Estimates, from a fitted model

# ML-estimated total thermal conductivity [W m⁻¹ K⁻¹]; ML-estimated melting point [K]; ML-estimated indentation hardness [gigapascals]
CsNi2Br5: 0.9 944 1.14
In3Ga4Ag3Te6S6: 0.66 1066 2.21
Sr3La2O5H2: 2.2 1802 4.34
Ga3SiAgSe7: 0.78 1151 3.71
K2ZrTeO6: 6.4 1942 8.1
Ga5AgSe8: 1.6 1246 2.82
K2AuSb3: 1.0 839 1.41
Cu3NbO3.81Te0.19: 1.4 1326 4.33
Hf3Ni3Bi4: 2.3 1536 4.46
MgZn3Ga5AgSe12: 1.5 1281 2.90
Rb3Te2Ag: 0.8 955 0.482
KNdTi2O6: 2.4 1925 8.1
Na5CsS3: 1.9 1209 0.96
Ca0.5Sr0.5F2: 4.4 1548 1.61
Hg6AsSe5Cl (R3c, #161): 0.30 722 0.77
Ca1.97Dy2.03Bi3: 2.2 1775 2.06
DyCdAsO: 2.5 1766 4.37
CdFeNi: 33 1133 2.68
Rb3HgBr5: 0.49 708 0.344
Sr6Pd2S10: 1.3 1417 2.85
Li0.85Ag0.15InS2: 2.1 1199 2.29
BaAl2Zn2Ge2Se10: 0.77 1247 3.95
HfK2PbS4: 0.9 1382 1.59
La5Hg3Br (P63/mcm, #193): 3.7 1291 1.68
Hf2Eu2O7: 2.8 2520 13.0
Tl2Si2Se5: 0.64 821 0.90
NbRh3S3F8: 2.4 981 4.91
AlHPb2O6: 4.0 1241 6.2
CsBCl4: 0.78 448 0.65
LiSc2AgSe4: 1.3 1441 2.02
Cd0.79Ba0.21F2: 1.4 1263 1.70
Zn0.7Mg0.3Se: 4.2 1557 1.54